Estimates for ideal, clean interfaces

compound; method; remark; work of separation [J/m²]
Pm-3m ThRh3(100) on I-42m Cu2ZnSiTe4(001); ML-estimated r2SCAN+rVV10; this method failed a lab check: work of separation; 2.84
P4_132 Mo3Al2C(100) on Pm-3m HoRh(100); ML-estimated r2SCAN+rVV10; -; 4.67
R-3m GeSb2Te4(0001) on I4/mmm Dy2O2Te(103); ML-estimated r2SCAN+rVV10; -; 0.32
P6_3/mmc Zr2InN(0001) on Fm-3m Pt(100); ML-estimated r2SCAN+rVV10; -; 6.62
Pm-3m MgAg(100) on P-62m TaN(11-20); ML-estimated r2SCAN+rVV10; -; 2.34
Pm-3m NdB6(111) on Fm-3m NaBr(100); ML-estimated r2SCAN+rVV10; this method failed a lab check: work of separation; 0.36
Pnma Ni2Si(001) on Fm-3m La(111); ML-estimated r2SCAN+rVV10; -; 3.32
Pm-3m TmTl(110) on Pnma Pd3B(001); ML-estimated r2SCAN+rVV10; -; 3.13
C2/m CuAl(001) on I4/mcm SrS2(001); ML-estimated r2SCAN+rVV10; this method failed a lab check: work of separation; 1.97
Pm-3m SrHg(110) on Pm-3m SrTiO3(110); ML-estimated r2SCAN+rVV10; this method failed a lab check: work of separation; 1.63
P-6m2 WN(0001) on C2/c Al2Ge2O7(110); ML-estimated r2SCAN+rVV10; this method failed a lab check: work of separation; 2.06
Pm-3m ScPt3(100) on P6_3/mmc WSe2(0001); ML-estimated r2SCAN+rVV10; this method failed a lab check: work of separation; 1.22